Values estimated by a neural network for real and hypothetical materials (not first-principles results):

* TiZn3 on c-BN(110): ML-r2SCAN with HSE06 band edges (remark: this method failed a lab check) electron barrier height 3.0 eV
* RhO<sub>2</sub> contact to CdZnTe<sub>2</sub>(001): ML-r2SCAN with HSE06 band edges (remark: this method failed a lab check) electron barrier height 1.3 eV
* Nb<sub>3</sub>Pt contact to AlGaN<sub>2</sub>(0001): ML-r2SCAN with HSE06 band edges (remark: this method failed a lab check) electron barrier height 1.1 eV
* NbPt<sub>2</sub> contact to H-terminated diamond(111): ML-r2SCAN with HSE06 band edges (remark: this method failed a lab check) electron barrier height 4.7 eV